Neural-network predictions for possibly hypothetical materials (not simulated directly):

Calculations on Cs2PtC2(11-20) on an InN(11-20) substrate with ML-r²SCAN+rVV10 (remark: this method failed a lab check) yield a W_sep of 0.86 J/m2.
With ML-r2SCAN meta-GGA, we obtain for the monoclinic La2O2CN2 (10-1) surface (No. 4) (from the bulk band edges) a VBM depth below vacuum of 5.21 eV.
Calculations on the orthorhombic scandium tungsten carbide ScWC2 (010) surface (No. 62) with an ML model of the study of adsorption in HSE06 (starting from r²SCAN's structures) yield an adsorption energy E_ads of H2O calculated with the HSE06 hybrid functional of -1.01 eV.
With ML-r2SCAN meta-GGA, we obtain for NbRh on an AlSb(001) substrate an areal energy density of the interface of 0.25 J/m2.